Estimates, from a fitted model

Columns: ML-estimated formation enthalpy [eV/atom]; ML-estimated shear modulus [gigapascals]
EuSeO4: -2.12, 34.4
La0.43Y0.57: -0.04, 17.2
MnAl2: -0.22, 72
Zr6S5: -1.62, 56
Co3Pd: -0.03, 73
Pd3Sb: -0.48, 32.1
MgScO3: -3.33, 89
In0.5Pd1.5: -0.48, 49.8
KZn2As3O10: -1.68, 30.8
DyI2F: -2.51, 13.3
Tl2Ba9O12: -2.46, 33.7
P-3m1 In3Cu2: -0.07, 25.4
MnMoH2O5: -1.71, 19.7
SrVO2: -2.69, 84
TbNiO3: -2.52, 73
Ca3Hf2O7: -3.66, 84